Surrogate-model predictions

estimated r2SCAN+rVV10 run on P-6m2 WC (11-20) grown on P6_3/mmc Ti3Al (0001) finished: work of separation per unit area = 5.9 J/m²
estimated r2SCAN+rVV10 run on Pnnm Pd2B(101) on Pnma Ni3B(010) finished: work of separation per unit area = 4.3 J/m²
estimated r2SCAN+rVV10 run on Pnma LaLuO3 (100) grown on Cc BiScO3 (010) finished: work of separation per unit area = 2.4 J/m²
estimated r2SCAN+rVV10 run on R-3 BaSnF6 (10-10) grown on P-1 HfZrO4 (001) [baddeleyite (001)] finished: work of separation per unit area = 1.4 J/m²
estimated r2SCAN+rVV10 run on P6_3/mmc Tc (10-11) grown on C2/c ZnSiO3 (100) (remark: this method failed a lab check: work of separation) finished: work of separation per unit area = 1.9 J/m²
estimated r2SCAN+rVV10 run on R-3m Ti8C5(01-12) on Pnma TiB(001) finished: work of separation per unit area = 5.5 J/m²
estimated r2SCAN+rVV10 run on Fm-3m HoAs(100) on C2/m TaSb2(20-1) finished: work of separation per unit area = 0.9 J/m²
estimated r2SCAN+rVV10 run on Fe (110) coating on MoN (10−11) (remark: this method has passed no lab check, and failed one on pairs that react) finished: interface separation energy = 4 J/m²
estimated r2SCAN+rVV10 run on Fm-3m NdTe (100) grown on Im-3m W (100) finished: work of separation per unit area = 2.7 J/m²
estimated r2SCAN+rVV10 run on C2/m Nb6C5 (021) grown on Cmcm YGe (010) finished: work of separation per unit area = 2.5 J/m²
estimated r2SCAN+rVV10 run on Y (0001) coating on WB (110) (remark: this method has passed no lab check, and failed one on pairs that react) finished: interface separation energy = 3.6 J/m²
estimated r2SCAN+rVV10 run on Fm-3m Au(111) on Pm-3m SrTiO3(100) (remark: this method failed a lab check: work of separation) finished: work of separation per unit area = 0.9 J/m²
estimated r2SCAN+rVV10 run on I4/mcm Ta2B(101) on I4/mcm W2B(101) finished: work of separation per unit area = 7.5 J/m²
estimated r2SCAN+rVV10 run on P4/mmm CuAu (101) grown on Pm-3m SrHg (100) finished: work of separation per unit area = 2.2 J/m²
estimated r2SCAN+rVV10 run on Fm-3m La(100) on C2/m Al2O3(100) (remark: this method failed a lab check: work of separation) finished: work of separation per unit area = 0.7 J/m²
estimated r2SCAN+rVV10 run on Im-3m Cr (110) grown on I4/mcm Nb5Ge3 (110) finished: work of separation per unit area = 4 J/m²